Fe₂MnSiTi₂ in Amm2 was studied in ML-r2SCAN, where its magnetization M equals 0.710 Bohr magnetons per atom.
Within ML-r2SCAN, Co₃MgPt₁₂ in P6̄m2 is found to have an interband ε2 at 5 eV of 5.57.